ML estimates for known or invented materials.

Crystal	Space group	Theory	Estimated band gap [eV]
RuAg₉Ni₂	P4/mmm, tetragonal	ML-DFT (r2SCAN)	0.00